According to ML-r2SCAN+U, a neutral oxygen vacancy (V_O) in ZnSiAs2O6 (P2_1/c) has a change of the net moment by a vacancy of 0.00 μB. At the ML-r2SCAN level, a neutral iron vacancy (V_Fe) in Mg2FeIr5B2 (P4/mbm) shows a change of the net moment by a vacancy of 3.90 μB. According to ML-r2SCAN, a neutral boron vacancy (V_B) in B2InZnSe4 (I-4) has a change of the net moment by a vacancy of 0.01 μB. At the ML-r2SCAN level, a neutral N vacancy in NaZr2N3 (I4/mmm) shows a change of the net moment by a vacancy of 0.00 μB. At the ML-PBEsol level, a neutral Zn vacancy in La3Pt3Zn2 (Cmcm) shows a change of the net moment by a vacancy of 0.00 μB. According to ML-r2SCAN, a neutral cobalt vacancy (V_Co) in Y2CoGe4 (Amm2) has a change of the net moment by a vacancy of 0.11 μB. According to ML-PBEsol, a neutral nitrogen vacancy (V_N) in Ti4NbCN4 (P6_3/mmc) has a change of the net moment by a vacancy of 0.00 μB. According to ML-r2SCAN, a neutral platinum vacancy (V_Pt) in ordered Ta2.5Nb0.5Ir2PtAl2Sb (C2) has a change of the net moment by a vacancy of 0.00 μB.